# Estimates from a network trained on simulations for materials that may not exist (not calculations)

Task: estimate the ML-hybrid DFT (HSE06) result for La2Si2O7 (lanthanum disilicate) [C2/m].
Answer: electronic polarisability 15.7 Å³ per formula unit

Q: What does ML-hybrid DFT (HSE06) give for FeTi3Nb2O12 [Cmmm]?
A: The electronic polarisability is 29.6 Å³ per formula unit.

Task: estimate the ML-r2SCAN and r2SCAN+rVV10 result for Ag3AuS2 [P21].
Answer: electronic polarisability 21.3 Å³ per formula unit

Task: estimate the ML-DFT (r2SCAN) result for Ta12MoO33 [C2].
Answer: electronic polarisability 72 Å³ per formula unit

Task: estimate the ML-DFT (r2SCAN) result for LaWSbO6 [P21/c].
Answer: electronic polarisability 17.0 Å³ per formula unit

Q: What does ML-hybrid DFT (HSE06) give for Pb2CuTeO6 [P-1]?
A: The electronic polarisability is 18.5 Å³ per formula unit.

Task: estimate the ML-hybrid DFT (HSE06) result for KLaSe2 [R-3m].
Answer: electronic polarisability 16.7 Å³ per formula unit

Q: What does ML-DFT (r2SCAN) give for Ca3BN3 [P4/mmm]?
A: The electronic polarisability is 13.7 Å³ per formula unit.

Q: What does ML-hybrid DFT (HSE06) give for Fe2BAs3O12 [P63/m]?
A: The electronic polarisability is 23.2 Å³ per formula unit.

Task: estimate the ML-DFT (r2SCAN) result for HfMg2Be4Ge2S12 [Pmc21].
Answer: electronic polarisability 53.7 Å³ per formula unit

Q: What does ML-r2SCAN+rVV10 and PBEsol+U give for Sr3GeS4 [Pmmm]?
A: The electronic polarisability is 31.8 Å³ per formula unit.

Task: estimate the ML-hybrid DFT (HSE06) result for La2NiWO6 [R-3].
Answer: electronic polarisability 17.7 Å³ per formula unit

Q: What does ML-r2SCAN+U and HSE06 give for Ca2SrF6 [P42/mnm]?
A: The electronic polarisability is 8.8 Å³ per formula unit.

Q: What does ML-r2SCAN+U+rVV10 and HSE06 give for C6H12MnO14As2 [P-1]?
A: The electronic polarisability is 28.8 Å³ per formula unit.

Q: What does ML-r2SCAN+rVV10 and HSE06 give for CsHg(NO3)Br2 [P63/mmc]?
A: The electronic polarisability is 17.6 Å³ per formula unit.

Task: estimate the ML-hybrid DFT (HSE06) result for C3H3MnRbO6 [P213].
Answer: electronic polarisability 13.4 Å³ per formula unit

Task: estimate the ML-DFT (r2SCAN) result for Ca3Ge2P4 [P21/c].
Answer: electronic polarisability 35.7 Å³ per formula unit

Task: estimate the ML-hybrid DFT (HSE06) result for GaV3O9 [C2/m].
Answer: electronic polarisability 21.1 Å³ per formula unit

Q: What does ML-DFT (r2SCAN) give for Rb2Sc2Si3O10 [Fdd2]?
A: The electronic polarisability is 22.1 Å³ per formula unit.

Q: What does ML-hybrid DFT (HSE06) give for PrLa3S6 [P21/m]?
A: The electronic polarisability is 39.1 Å³ per formula unit.

Task: estimate the ML-hybrid DFT (HSE06) result for CrHfTaO6 [P42nm].
Answer: electronic polarisability 13.4 Å³ per formula unit

Task: estimate the ML-hybrid DFT (HSE06) result for Rb2YF5 [Pnma].
Answer: electronic polarisability 8.9 Å³ per formula unit

Task: estimate the ML-hybrid DFT (HSE06) result for Rb6CuSi2O8 [P-1].
Answer: electronic polarisability 25.6 Å³ per formula unit

Q: What does ML-hybrid DFT (HSE06) give for MgHg2Cd2Se5 [I-4m2]?
A: The electronic polarisability is 44.3 Å³ per formula unit.